Estimated by a model fitted to DFT

estimated r2SCAN+rVV10 run on hexagonal BN (0001)/rhombohedral RbIO3 (11-20) finished: work of separation = 0.3 J/m²
estimated r2SCAN+rVV10 run on cubic HfC (100)/hexagonal TlInS2 (0001) (remark: this method failed a lab check: work of separation) finished: work of separation = 0.4 J/m²
estimated r2SCAN+rVV10 run on P3221 CaIr2P2(0001) on P-3m1 ZrSe2(0001) finished: work of separation = 0.9 J/m²
estimated r2SCAN+rVV10 run on Pm-3m LaMg(110) on R-3m KHoS2(10-14) (remark: this method failed a lab check: work of separation) finished: work of separation = 1.2 J/m²
estimated r2SCAN+rVV10 run on hexagonal MoC (11-20)/rutile RuO2 (100) finished: work of separation = 3.3 J/m²
estimated r2SCAN+rVV10 run on cubic ZnSe (110)/trigonal CaZn2P2 (0001) finished: work of separation = 0.4 J/m²
estimated r2SCAN+rVV10 run on fcc Au (100)/L21 Co2FeAl (111) finished: work of separation = 3.3 J/m²
estimated r2SCAN+rVV10 run on I41/a SrMoO4(001) on I41/a AgTcO4(001) finished: work of separation = 1 J/m²
estimated r2SCAN+rVV10 run on Pm-3m TiRe(100) on Fm-3m K2O(110) (remark: this method failed a lab check: work of separation) finished: work of separation = 2.1 J/m²
estimated r2SCAN+rVV10 run on antifluorite Ir2P (110)/orthorhombic Ag2SO4 (011) (remark: this method failed a lab check: work of separation) finished: work of separation = 1.5 J/m²
estimated r2SCAN+rVV10 run on K (110) bonded to Mg-terminated MgB2 (0001) (aluminium diboride type) (remark: this method has passed no lab check, and failed one on pairs that react) finished: work of separation = 0.6 J/m²
estimated r2SCAN+rVV10 run on delafossite PtCoO2 (0001)/trigonal Ta2C (0001) finished: work of separation = 7.5 J/m²
estimated r2SCAN+rVV10 run on rock-salt TbAs (100)/tetragonal MgF2 (100) (remark: this method failed a lab check: work of separation) finished: work of separation = 0.5 J/m²
estimated r2SCAN+rVV10 run on bcc Li (111)/trigonal CaMg2Bi2 (0001) (remark: this method failed a lab check: work of separation) finished: work of separation = 1.2 J/m²